ML estimates (not calculations)

ML-r2SCAN run on FeMgNbSb in F-43m, #216 finished: B_0 = 114 GPa
ML-r2SCAN run on CsPd2Sb in P4/nmm, #129 finished: formation energy per atom = -0.42 eV/atom
ML-HSE06 run on Fe2IrBr8 in Cm finished: high-frequency dielectric constant = 4.57
ML-r2SCAN run on Si29.6Y8.8O40N21.6 glass (remark: a learned potential made the glass) finished: predicted band gap (tail states included) = 3.59 eV
an ML model of a learned potential run on amorphous S53Mg41Ta6 oxide finished: density = 3.23 g/cc
ML-r2SCAN+rVV10 run on Ba7Li2Ti3O14 in P-3m1 finished: formation energy per atom = -3.14 eV/atom
ML-HSE06 + spin-orbit coupling run on Ga0.375Al0.625Sb/In0.1875Al0.1875Ga0.625As0.125Sb0.875 on AlSb(001) (remark: this method failed a lab check) finished: conduction band offset of In0.1875Al0.1875Ga0.625As0.125Sb0.875 with respect to Ga0.375Al0.625Sb = -0.55 eV
ML-r2SCAN run on amorphous Hf39La24Cu24Ba13 oxide (remark: a learned potential made the glass) finished: ε(0) = 18.7
ML-r2SCAN+rVV10 run on AuBe2Rh2SnY2 in P-42m, #111, (001) surface finished: γ_surf = 1.43 J m-2
ML-r2SCAN run on C5H6N6S4 in P-1, (212) surface finished: γ_surf = 0.11 J m-2
ML-r2SCAN with HSE06 band edges run on Cu2Sb/Si (110) Schottky contact, with segregated P (remark: this method failed a lab check) finished: Schottky barrier to the conduction band = 0.40 eV
ML-r2SCAN, quasi-harmonic to first order run on Sc3SnTe8V in I-43d, #220 finished: direction-averaged linear expansion coefficient α_L(300 K) computed with the r2SCAN functional = 14.8 ×10⁻⁶ K⁻¹
ML-r2SCAN run on Mg in P63/mmc, dilute Si solute finished: solution enthalpy referenced to the pure solute element = 0.08 eV
ML-r2SCAN run on CGeSc4Si in Cmcm, #63 finished: rigidity modulus = 67 GPa
ML-HSE06 run on B2CaO6Th in Pmc2_1, #26 finished: formation energy per atom = -3.17 eV/atom
ML-r2SCAN+rVV10 run on I3S24Sb in R3m, #160, (0001) surface, from the bulk band edges finished: VBM depth below vacuum = 5.93 eV